Estimates, from a fitted model

For each compound: ML-estimated formation enthalpy [eV per atom]; ML-estimated Young modulus [GPa]; ML-estimated thermal conductivity [W/m·K]
Co0.3Ca0.7F2 = -3.62, 97, 2.7
AgGa5Te8 = -0.42, 47.4, 1.5
SrNaPO4 = -3.00, 94, 2.0
Y4Al23Ir6 = -0.72, 194, 20
TbAs3Pb2O9 = -1.83, 67, 1.3
Cu2P = -0.13, 118, 37
Rb0.3Cs0.7Cl = -2.29, 23.3, 0.73
Sr3Si4 = -0.47, 72, 4.3
P16S7 = -0.19, 23.0, 6.7
Sc2.38Nd0.2Al0.23O4 = -3.85, 215, 4.6
TaPt7 = -0.38, 245, 28
KCl2 = -1.49, 14.1, 1.2
KMgF4 = -3.07, 52, 3.0
TbIO = -3.00, 58, 2.9
TlAgS2 = -0.19, 37.3, 1.1
K2MoBr6 = -1.32, 17.4, 0.78
Li2Ga3I11 = -0.82, 17.2, 0.75
KTe2 = -0.62, 20.6, 0.8
LiSrN = -0.60, 76, 3.4
Hg2Ir2O7 = -0.73, 146, 3.2
Ca3W2 [R-3] = 0.18, 58, 6.4
TiFeTe2F15 = -2.52, 33.6, 1.1
Tl3Ga3HgC4F18 = -2.04, 21.9, 0.79
NdLaO3 = -3.74, 152, 2.2